{"compound": "a-P-B-Mg-O (cation ratio P:B:Mg = 37:33:30)", "method": "ML-r2SCAN+rVV10", "remark": "a learned potential made the glass", "Young's modulus (Y) [GPa]": 59}
{"compound": "triclinic LaTl3SnPt3Se8", "space_group": "#2", "method": "ML-r2SCAN meta-GGA", "static ε_r": 26.6}
{"compound": "tetragonal SiAs2O4", "space_group": "#84", "method": "ML-r2SCAN+rVV10", "estimated band gap [eV]": 3.41}
{"compound": "triclinic Zr2Ta2BiSbO12", "space_group": "#2", "method": "ML-r2SCANh", "remark": "without LO-TO splitting", "maximum zone-center phonon frequency (no LO-TO splitting) [cm^-1]": 869}
{"compound": "tetragonal Sr12Al14O33 (S12A7)", "space_group": "#107", "method": "ML-r2SCAN meta-GGA", "m_h* [mₑ]": 3.8}
{"compound": "monoclinic Tb2Au2Pb intermetallic", "space_group": "#15", "system": "(11-3) facet", "method": "ML-r2SCAN meta-GGA", "WF [eV]": 3.71}
{"compound": "tetragonal MgZrN2 (magnesium zirconium nitride)", "space_group": "#141", "method": "ML-HSE06 hybrid DFT", "ε_∞": 7.41}
{"compound": "two-layer VPS4 slab", "method": "ML-r2SCAN+rVV10", "remark": "this method failed a lab check", "work of adhesion [J/m2]": 0.246}
{"compound": "In0.375Al0.5625Ga0.0625As0.25Sb0.75–AlSb0.9375As0.0625 heterointerface, coherently strained to (001)-oriented GaSb", "method": "ML-HSE06+SOC", "remark": "this method failed a lab check", "conduction band offset ΔE_c (positive if lower in the first layer) [eV]": 0.25}
{"compound": "Pb9Ce3N16", "space_group": "P4/n", "system": "lead on the nitrogen site", "method": "ML-r2SCAN with HSE06 band edges", "remark": "further charges may be stable", "transition level ε(+1/0) measured from the VBM [eV]": 1.15}
{"compound": "Sc5Pb3/GaSb(110) Schottky contact", "method": "ML-r2SCAN meta-GGA", "interfacial energy σ [J/m2]": -0.50}
{"compound": "RaSrBiTaO6", "space_group": "Pc", "system": "(11-2) surface", "method": "ML-r2SCAN meta-GGA", "specific surface energy [J/m2]": 0.73}
{"compound": "triclinic TbSi2Ag3Te5Se2", "space_group": "#2", "method": "ML-r2SCAN+rVV10 and PBEsol", "static ε_r": 14.1}
{"compound": "O in Al at 800 K", "method": "ML-r2SCAN meta-GGA", "segregation free energy at grain boundaries (ΔF_seg) [eV]": -0.30}
{"compound": "monoclinic Sc2Ti3Ge4 (scandium titanium germanide)", "space_group": "#14", "method": "ML-r2SCAN meta-GGA", "remark": "without LO-TO splitting", "maximum zone-center phonon frequency (no LO-TO splitting) [cm^-1]": 326}
{"compound": "rhombohedral ZrZnSnS3O9", "space_group": "#166", "system": "(10-14) facet, from the bulk band edges", "method": "ML-r2SCAN meta-GGA", "ionization energy [eV]": 6.31}
{"compound": "amorphous Ge35Sb23S36Te6", "method": "ML-r2SCAN+rVV10", "remark": "a learned potential made the glass", "Young's modulus (Y) [GPa]": 31.9}
{"compound": "monolayer MoSi2N4 on Pb(111)", "method": "ML-r2SCAN+rVV10 with HSE06 band edges", "remark": "this method failed a lab check", "n-SBH [eV]": 0.11}
{"compound": "rhombohedral CaMg(CO3)2 (calcium magnesium carbonate)", "space_group": "#148", "system": "(21-31) facet, from the bulk band edges", "method": "ML-HSE06 hybrid DFT", "ionization energy [eV]": 8.01}
{"compound": "SiB12C2", "space_group": "Cm", "method": "ML-HSE06 hybrid DFT", "estimated band gap [eV]": 2.82}
{"compound": "Au2AgP2", "space_group": "Cmcm", "method": "ML-r2SCAN meta-GGA", "ω_p [eV]": 4.49}
{"compound": "C2/m Lu2Si2O7(010) on Fd-3m Si(110), fit 2", "method": "ML-r2SCAN+rVV10 with HSE06 band edges", "valence band offset ΔE_v (positive if lower in the substrate) [eV]": -3.56}
{"compound": "monoclinic AgMo2AsSe3", "space_group": "#6", "system": "(010) facet", "method": "ML-r2SCAN+rVV10", "ionization energy [eV]": 4.94}
{"compound": "monoclinic Zr(SeO3)2 (zirconium selenite)", "space_group": "#14", "method": "ML-r2SCAN meta-GGA", "high-frequency dielectric constant ε_∞ (r2SCAN)": 3.56}
{"compound": "Fm-3m NaCl(110) on P-4m2 InGaP2(112) [zincblende (110)]", "method": "ML-r2SCAN+rVV10 with HSE06 band edges", "valence band offset ΔE_v (positive if lower in the substrate) [eV]": -3.54}
{"compound": "monolayer Bi2Se3 on Au(100)", "method": "ML-r2SCAN+rVV10 with HSE06 band edges", "remark": "this method failed a lab check", "n-SBH [eV]": -0.71}
{"compound": "tetragonal CuNi2O4 (copper nickel oxide)", "space_group": "#141", "method": "ML-r2SCAN meta-GGA", "ΔH_f [eV atom⁻¹]": -0.98}
{"compound": "Na in Pd at 650 K", "method": "ML-r2SCAN meta-GGA", "segregation free energy at grain boundaries (ΔF_seg) [eV]": -0.23}
{"compound": "monoclinic Sb2O5 (antimony pentoxide)", "space_group": "#12", "system": "N atom occupying a Sb lattice site (N_Sb)", "method": "an ML model of the study of a defect (r2SCAN+rVV10, against HSE06's band edges)", "remark": "further charges may be stable", "ΔH_f of the defect at E_F = E_VBM + E_g/2 in its most favorable growth limit [eV]": 5.78}
{"compound": "cubic Sc4C3 (scandium carbide)", "space_group": "#220", "method": "ML-r2SCAN meta-GGA", "remark": "without LO-TO splitting", "maximum zone-center phonon frequency (no LO-TO splitting) [cm^-1]": 594}
{"compound": "amorphous Al55Zr38Hf7 oxide", "method": "ML-r2SCAN+rVV10", "remark": "a learned potential made the glass", "Young's modulus (Y) [GPa]": 148}
{"compound": "orthorhombic Ca2Mg3Ag5Sb5 (calcium magnesium silver antimonide)", "space_group": "#62", "system": "Fe atom occupying a Mg lattice site (Fe_Mg)", "method": "ML-r2SCAN with HSE06 band edges", "remark": "further charges may be stable", "transition level ε(0/-1) measured from the VBM [eV]": 0.23}